Values estimated by a neural network for possibly hypothetical materials

With ML-r²SCAN, we obtain for Bi₄In₃Nb₂Sc₁₀Ta (P2₁/m, no. 11) a largest principal value of ωp of 1.90 eV.
With ML-r²SCAN, we obtain for GaIrO₄ (I4₁md, no. 109) a largest principal value of ωp of 0.53 eV.
With ML-r²SCAN, we obtain for Cu₃Yb (R3̄m, no. 166) a largest principal value of ωp of 4.07 eV.
With ML-r²SCAN, we obtain for Mg4Pd7Au (P-1) a largest principal value of ωp of 5.47 eV.
With ML-r²SCAN, we obtain for ZrNi14Sn (Pmmm) a largest principal value of ωp of 3.52 eV.
Calculations on Y3TiCd3Ga3Si (C2/m) with ML-r²SCAN yield a largest principal value of ωp of 2.56 eV.
With ML-r²SCAN, we obtain for Ir₃NbV₂ (P4/mmm, no. 123) a largest principal value of ωp of 6.28 eV.
Calculations on Ca₃Cu₂Si₄Zr₂ (Immm, no. 71) with ML-r²SCAN yield a largest principal value of ωp of 2.81 eV.
With ML-r²SCAN, we obtain for Au₂K₈S (P1̄, no. 2) a largest principal value of ωp of 2.03 eV.
With ML-r²SCAN, we obtain for Al₄AuNi₅ (P4/mmm, no. 123) a largest principal value of ωp of 6.37 eV.
With ML-r²SCAN, we obtain for AsBi₂Ca₆Se₃ (R3̄m, no. 166) a largest principal value of ωp of 3.13 eV.
With ML-r²SCAN+rVV10, we obtain for Sn5Sb2AsSe6 (I4/mmm) a largest principal value of ωp of 3.44 eV.
Calculations on Li9GeAs2 (Cm) with ML-r²SCAN yield a largest principal value of ωp of 3.30 eV.
Calculations on CoHfMg₂Ru₄Zr₃ (I4mm, no. 107) with ML-r²SCAN yield a largest principal value of ωp of 3.46 eV.
Calculations on Co₃Cu₂Ni₃Sn₄Ti₂ (Amm2, no. 38) with ML-r²SCAN yield a largest principal value of ωp of 2.70 eV.
Calculations on Ni₃Pd₂Y (Cmmm, no. 65) with ML-r²SCAN yield a largest principal value of ωp of 4.81 eV.